Surrogate-model predictions

According to ML-estimated r2SCAN+rVV10, anti-ThCr2Si2-type Gd2BiO2(001) on an orthorhombic PtGe(001) substrate has an ideal work of separation (W_sep) of 2.5 J/m2.

At the ML-estimated r2SCAN+rVV10 level, hexagonal Zr(10-11) on a hexagonal Co(0001) substrate shows an ideal work of separation (W_sep) of 4.3 J/m2.

According to ML-estimated r2SCAN+rVV10, hexagonal TaS2(0001) on an anti-ThCr2Si2-type La2BiO2(103) substrate has an ideal work of separation (W_sep) of 1.2 J/m2.

According to ML-estimated r2SCAN+rVV10, cubic MgPd(110) on an orthorhombic Cu2SnTe3(010) substrate has an ideal work of separation (W_sep) of 1.2 J/m2.

At the ML-estimated r2SCAN+rVV10 level, cubic LaPb3(100) on a tetragonal CaMoO4(101) substrate (remark: this method failed a lab check: work of separation) shows an ideal work of separation (W_sep) of 1 J/m2.

At the ML-estimated r2SCAN+rVV10 level, P42/mnm SnO2(110) on Pmn21 Ag3PS4(100) shows an ideal work of separation (W_sep) of 0.8 J/m2.

At the ML-estimated r2SCAN+rVV10 level, P-3m1 MgAl2C2(0001) on I41/amd ZrSiO4(100) shows an ideal work of separation (W_sep) of 1.4 J/m2.

At the ML-estimated r2SCAN+rVV10 level, hexagonal Pt2Ge(10-11) on an orthorhombic Ag3PS4(100) substrate (remark: this method failed a lab check: work of separation) shows an ideal work of separation (W_sep) of 1.4 J/m2.